Estimated by a model fitted to DFT

formula	space group	system	theory	result
magnesia	-	sodium–carbon complex (Na_i–C_Mg)	surrogate HSE06 hybrid DFT	pairing energy (energy cost of separating the pair) for C_Mg^- + Na_i^+ ⇌ (C_Mg-Na_i)^0 1.34 eV
gallium(III) nitride	-	zinc–cadmium complex (Zn_Ga–Cd_Ga)	ML-HSE06 hybrid DFT	pairing energy (energy cost of separating the pair) for Cd_Ga^+ + Zn_Ga^0 ⇌ (Cd_Ga-Zn_Ga)^+ 0.43 eV
silicon	-	cobalt–gold complex (Co_i–Au_Si)	surrogate HSE06 hybrid DFT	pairing energy (energy cost of separating the pair) for Au_Si^0 + Co_i^+ ⇌ (Au_Si-Co_i)^+ 0.65 eV
monoclinic HfO2	P21/c	Ta on Hf's site next to W on Hf's site	ML-predicted HSE06 hybrid DFT	pairing energy (energy cost of separating the pair) for Ta_Hf^- + W_Hf^- + e⁻ ⇌ (Ta_Hf-W_Hf)^3- 0.18 eV
monoclinic IGZO	No. 10	phosphorus–gallium complex (P_Ga–Ga_Zn), alloy in an ordered configuration	surrogate HSE06 hybrid DFT	pairing energy (energy cost of separating the pair) for Ga_Zn^+ + P_Ga^0 ⇌ (Ga_Zn-P_Ga)^+ 0.16 eV
diamond-cubic Ge	Fd-3m	Be on Ge's site next to Te on Ge's site	ML-HSE06 hybrid DFT	pairing energy (energy cost of separating the pair) for neutral pair from neutral constituents 2.85 eV
zinc(II) oxide	-	gallium–carbon complex (Ga_Zn–C_O)	ML-predicted HSE06 hybrid DFT	pairing energy (energy cost of separating the pair) for C_O^0 + Ga_Zn^+ ⇌ (C_O-Ga_Zn)^+ 0.18 eV
theta-Al2O3	C2/m	N on O's site next to Y on Al's site	ML-estimated HSE06 hybrid DFT	pairing energy (energy cost of separating the pair) for neutral pair from neutral constituents -0.07 eV
2H-tungsten diselenide	-	rhenium–calcium complex (Re_W–Ca_W)	ML-HSE06 hybrid DFT	pairing energy (energy cost of separating the pair) for Ca_W^2- + Re_W^0 ⇌ (Ca_W-Re_W)^2- 1.04 eV
cubic scandia	No. 206	yttrium–nitrogen complex (Y_Sc–N_O)	surrogate HSE06 hybrid DFT	pairing energy (energy cost of separating the pair) for neutral pair from neutral constituents 0.04 eV
wurtzite beryllia	No. 186	antimony–carbon complex (Sb_Be–C_O)	ML-predicted HSE06 hybrid DFT	pairing energy (energy cost of separating the pair) for C_O^2- + Sb_Be^- ⇌ (C_O-Sb_Be)^3- 0.41 eV
gallium(III) arsenide	-	manganese–hafnium complex (Mn_Ga–Hf_Ga)	ML-estimated HSE06 hybrid DFT	pairing energy (energy cost of separating the pair) for Fermi level in the middle of the gap 0.39 eV